Estimates, from a fitted model

# ML-estimated formation enthalpy [eV/at.]; ML-estimated thermal conductivity λ [W/(m K)]; ML-estimated Debye temperature θ_D [K]; ML-estimated highest phonon frequency [cm^-1]; ML-estimated mean atomic volume [Å³]
Cs0.25K0.75I (Fm-3m): -1.7 1.36 120 100 47.3
CNi7O24P6: -2.0 3.92 580 1400 10.79
GeY2: -0.8 3.76 310 210 25.5
Ge2CoGa: -0.19 22.8 350 290 15.39
indium trichloride: -1.4 1.69 170 310 26.5
Br5FeGa: -0.9 0.99 140 290 29.9
potassium hexachloroniobate(IV) (#225): -1.9 0.78 180 330 27.2
Li5NbO5: -2.5 2.69 650 770 9.80
AlBFe (#63): -0.33 16.1 670 740 9.97
Mn2S7: -0.53 2.88 320 510 20.1
TaH5: 0.09 18.7 360 2100 7.29
V2Hg (P-31m): 0.07 14.6 300 280 15.63
Ba2Co2O5: -2.1 2.09 330 660 14.79
C4O7Rh5: -0.8 8.8 360 1600 12.45
GaNbP2: -0.74 20.6 390 400 17.15
CsLaCO4: -2.7 1.47 290 1400 16.79
F7NbNi: -2.9 1.89 320 710 13.42
germanium dihydride: 0.15 7.9 240 2300 14.25
Fe11Si19: -0.34 14.1 730 510 12.31
Cs3WN3 (Cc): -0.53 1.17 150 940 25.8
Li0.096K0.024CoO2: -1.1 6.7 410 790 10.88
La3SbAs2: -1.6 2.38 260 180 30.7
Zr0.97Fe0.03N0.56: -1.5 13.3 430 520 15.11
In4O (#114): -0.46 11.9 160 290 23.3
NaH2NO3: -0.9 1.40 320 2600 11.27
CaMg3O12Si2Ti2: -3.2 2.95 690 970 10.50
Au3Gd (#221): -0.61 31.5 170 150 19.68
O4Sr2Zn (#227): -2.3 1.85 390 620 14.05
CdLi2Rb2S4Zn: -1.3 1.44 270 400 23.0
Cl3MnTl: -1.4 0.77 190 240 25.5
Br4Na2Pt: -1.2 0.81 150 250 29.1
Ga2I3Li12N5: -0.8 2.46 380 690 14.73